Machine-learning estimates, not calculations

P3121 BaZnO2(10-10) on R-3m Ba2NF(0001)
functional: ML-estimated r2SCAN+rVV10
work of separation (WoS): 0.93 J m-2

MgRh₂O₄(110)/BaF₂(110)
functional: ML-estimated r2SCAN+rVV10
work of separation (WoS): 1.37 J m-2

P42/mnm MgSb2O6(001) on R-3m AgScO2(01-12)
functional: ML-estimated r2SCAN+rVV10
work of separation (WoS): 1.82 J m-2

SiC(100) (F4̄3m)/Na₃OCl(110)
functional: ML-estimated r2SCAN+rVV10
work of separation (WoS): 0.6 J m-2

Li₂AgSb(110)/tetragonal PbTiO₃(100)
functional: ML-estimated r2SCAN+rVV10
work of separation (WoS): 1.3 J m-2

CoAl(110) on OsB2(110) (ruthenium diboride structure)
functional: ML-estimated r2SCAN+rVV10
remark: this method has passed no lab check, and failed one on pairs that react
interfacial cleavage energy: 4.09 J m-2

Pt(100)/HfO₂(001) (Pbca)
functional: ML-estimated r2SCAN+rVV10
remark: this method failed a lab check: work of separation
work of separation (WoS): 1.57 J m-2

CoB(001)/RbTmO₂(0001)
functional: ML-estimated r2SCAN+rVV10
remark: this method failed a lab check: work of separation
work of separation (WoS): 0.53 J m-2

Nb₄O₅(201)/cubic La(111)
functional: ML-estimated r2SCAN+rVV10
work of separation (WoS): 2.14 J m-2

PbF₂(110) with a Cu(111) overlayer
functional: ML-estimated r2SCAN+rVV10
remark: this method failed a lab check: a work of adhesion's change between two substrates
interfacial cleavage energy: 0.51 J m-2

NiGe(001)/CaO(100)
functional: ML-estimated r2SCAN+rVV10
remark: this method failed a lab check: work of separation
work of separation (WoS): 1.1 J m-2

TmTl(110)/Cr₃C₂(001)
functional: ML-estimated r2SCAN+rVV10
work of separation (WoS): 3.24 J m-2

Fm-3m Cu(100) on P4/mbm RbAlF4(111)
functional: ML-estimated r2SCAN+rVV10
remark: this method failed a lab check: work of separation
work of separation (WoS): 0.44 J m-2

Ti(101̄0)/Mo(100)
functional: ML-estimated r2SCAN+rVV10
work of separation (WoS): 5.25 J m-2

P63/mmc C(0001) on Fm-3m Xe(100)
functional: ML-estimated r2SCAN+rVV10
remark: this method failed a lab check: work of separation
work of separation (WoS): 0.16 J m-2

HfRu(100)/ZnF₂(100)
functional: ML-estimated r2SCAN+rVV10
remark: this method failed a lab check: work of separation
work of separation (WoS): 3.05 J m-2

HfTe₅(010)/Ba₂ZnN₂(101)
functional: ML-estimated r2SCAN+rVV10
remark: this method failed a lab check: work of separation
work of separation (WoS): 0.55 J m-2

YAg(100)/Pt₃Ge₂(100)
functional: ML-estimated r2SCAN+rVV10
work of separation (WoS): 4.81 J m-2

Sr(101̄0)/Cu₃Ge(001)
functional: ML-estimated r2SCAN+rVV10
work of separation (WoS): 1.85 J m-2

Ru₂B₃(101̄0)/BaAu₂P₄(001)
functional: ML-estimated r2SCAN+rVV10
remark: this method failed a lab check: work of separation
work of separation (WoS): 2.47 J m-2

TiS₃(101̄)/ZnF₂(100)
functional: ML-estimated r2SCAN+rVV10
work of separation (WoS): 0.45 J m-2

OsP₂(010)/GaAsO₄(011̄2)
functional: ML-estimated r2SCAN+rVV10
work of separation (WoS): 1.09 J m-2

Cr₃C₂(101)/BaMoO₃(110)
functional: ML-estimated r2SCAN+rVV10
work of separation (WoS): 2.49 J m-2

Pm-3m LaZn(110) on P63/mmc Tm(10-10)
functional: ML-estimated r2SCAN+rVV10
work of separation (WoS): 2.08 J m-2

LaCd(100)/Ta₂Ni(211)
functional: ML-estimated r2SCAN+rVV10
work of separation (WoS): 2.83 J m-2

C2/m BaBiO3(001) on P-3m1 Mg3Nb6O11(0001)
functional: ML-estimated r2SCAN+rVV10
work of separation (WoS): 2.44 J m-2

I-42d CdGeAs2(110) on Pnma BeAl2O4(100)
functional: ML-estimated r2SCAN+rVV10
work of separation (WoS): 1.36 J m-2

YCu₅(101̄0)/Zr₂Si(101)
functional: ML-estimated r2SCAN+rVV10
work of separation (WoS): 3.1 J m-2

ZnSiO₃(100)/BeAl₂O₄(100)
functional: ML-estimated r2SCAN+rVV10
work of separation (WoS): 2.83 J m-2

Ta₂C(101̄0)/NaI(100)
functional: ML-estimated r2SCAN+rVV10
remark: this method failed a lab check: work of separation
work of separation (WoS): 0.95 J m-2

Immm Li2PdO2(011) on R-3m CuAlO2(11-20)
functional: ML-estimated r2SCAN+rVV10
work of separation (WoS): 1.75 J m-2

PbZrO₃(001)/ZnFe₂O₄(100)
functional: ML-estimated r2SCAN+rVV10
work of separation (WoS): 2.02 J m-2